Machine-learning estimates, not calculations

ML-estimated hybrid DFT (HSE06) predicts that the (Be_Zn–Si_Zn) defect complex in O1 Zn1 has a binding energy of the complex (energy released on pairing) for neutral defects of 0.03 eV.
ML-hybrid DFT (HSE06) predicts that the (V_Si–Cu_i) defect complex in 4H-SiC has a binding energy of the complex (energy released on pairing) for neutral defects of 4.42 eV.
estimated hybrid DFT (HSE06) gives interstitial zinc (Zn_i) diffusion in Al2 O3 (R-3c) (corundum, q=0) a migration barrier of 1.44 eV.
ML-DFT (r2SCAN) gives vacancy-assisted diffusion of substitutional iron on titanium sites in O2 Ti1 (I4_1/amd) (anatase, q=-3) a migration barrier of 2.29 eV.
ML-predicted hybrid DFT (HSE06) predicts that Sc on Be's site next to interstitial F in wurtzite BeO (P63mc) has a binding energy of the complex (energy released on pairing) for n-type limit, E_F = E_c of 1.33 eV.
surrogate hybrid DFT (HSE06) predicts that the (Fe_Zr–K_Zr) defect complex in ordered Hf0.5Zr0.5O2 (Pc) (ordered mixed crystal) (remark: shallow levels aren't counted) has a trap level E_t − E_v (+/0) of 0.94 eV.
ML-hybrid DFT (HSE06) gives P on La's site next to Si on O's site in hexagonal La2O3 (P-3m1) (remark: shallow levels aren't counted) a trap depth E_c − E_t (2+/0) of 2.1 eV.
surrogate hybrid DFT (HSE06) predicts that the (Ag_Si–V_O) defect complex in sinoite (Si2N2O) has a binding energy of the complex (energy released on pairing) for p-type limit, E_F = E_v of 2.36 eV.
ML-hybrid DFT (HSE06) gives the (V_Si–Cr_i) defect complex in Si a binding energy of the complex (energy released on pairing) for V_Si^2- + Cr_i^+ → (V_Si–Cr_i)^- of 2.68 eV.
surrogate hybrid DFT (HSE06) predicts that the (Ga_Si–P_Si) defect complex in β-Si3N4 has a binding energy of the complex (energy released on pairing) for Ga_Si^0 + P_Si^+ → (Ga_Si–P_Si)^+ of 0.27 eV.
surrogate hybrid DFT (HSE06) gives S migration by the interstitial mechanism in LaAlO3 (R-3c) (rhombohedral, charge -2) a migration barrier of 1.28 eV.
ML-DFT (r2SCAN) predicts that interstitial germanium (Ge_i) diffusion in In1 P1 (q=0) has a migration barrier of 0.79 eV.
estimated hybrid DFT (HSE06) gives the (Si_O–H_i) defect complex in baddeleyite-type HfO2 a binding energy of the complex (energy released on pairing) for Si_O^2- + H_i^+ → (Si_O–H_i)^- of 1.78 eV.
estimated hybrid DFT (HSE06) predicts that a scandium substitutional on titanium adjacent to interstitial vanadium in tetragonal SrTiO3 has a binding energy of the complex (energy released on pairing) for Sc_Ti^- + vanadium_i^2+ → (Sc_Ti–vanadium_i)^+ of 0.15 eV.
ML-predicted hybrid DFT (HSE06) gives B on Zn's site next to Zn on Ga's site in InGaZnO4 (P2/m) (an ordered alloy) a binding energy of the complex (energy released on pairing) for B_Zn^+ + Zn_Ga^0 → (B_Zn–Zn_Ga)^+ of 0.33 eV.
estimated DFT (r2SCAN) gives vacancy-assisted diffusion of substitutional zinc on silicon sites in Co1 Si2 (Fm-3m) (fluorite-type) a migration barrier of 1.9 eV.